Estimates for ideal, clean interfaces

{"compound": "R-3m PdCoO2(0001) on Cmcm TaB(111)", "method": "ML-r²SCAN+rVV10", "ideal work of separation (W_sep) [J m-2]": 5.3}
{"compound": "LiTaO3(10−10) (lithium niobate type) with a Fe(110) overlayer", "method": "ML-r²SCAN+rVV10", "remark": "this method failed a lab check: a work of adhesion's change between two substrates", "separation work [J m-2]": 1.51}
{"compound": "D0a TaNi3(010)/cubic Ir(110) junction", "method": "ML-r²SCAN+rVV10", "ideal work of separation (W_sep) [J m-2]": 5.49}
{"compound": "Cmcm ScSi(111) on Pm-3m MgAg(100)", "method": "ML-r²SCAN+rVV10", "ideal work of separation (W_sep) [J m-2]": 1.94}
{"compound": "hexagonal LaZn5(11-21)/wurtz-stannite AgCd2GaS4(100) junction", "method": "ML-r²SCAN+rVV10", "remark": "this method failed a lab check: work of separation", "ideal work of separation (W_sep) [J m-2]": 1.53}
{"compound": "Cu3Au(111) on YF3(001) (β-YF3 structure)", "method": "ML-r²SCAN+rVV10", "remark": "this method failed a lab check: a work of adhesion's change between two substrates", "separation work [J m-2]": 0.65}
{"compound": "hexagonal NbSi2(10-10)/hexagonal La(0001) junction", "method": "ML-r²SCAN+rVV10", "ideal work of separation (W_sep) [J m-2]": 3.01}
{"compound": "CsCl-type PrHg(111)/α-B6O(0001) junction", "method": "ML-r²SCAN+rVV10", "remark": "this method failed a lab check: work of separation", "ideal work of separation (W_sep) [J m-2]": 3.27}
{"compound": "tetragonal CoGa3(001)/cubic SnF3(100) junction", "method": "ML-r²SCAN+rVV10", "remark": "this method failed a lab check: work of separation", "ideal work of separation (W_sep) [J m-2]": 0.97}
{"compound": "trigonal BaZnO2(10-10)/orthorhombic InVO4(010) junction", "method": "ML-r²SCAN+rVV10", "ideal work of separation (W_sep) [J m-2]": 2.03}
{"compound": "P6/mmm SrAg5(0001) on Amm2 BaTiO3(010)", "method": "ML-r²SCAN+rVV10", "remark": "this method failed a lab check: work of separation", "ideal work of separation (W_sep) [J m-2]": 1.1}
{"compound": "P63/mmc Pt2B(10-10) on P-421c Pd4S(100)", "method": "ML-r²SCAN+rVV10", "ideal work of separation (W_sep) [J m-2]": 3.56}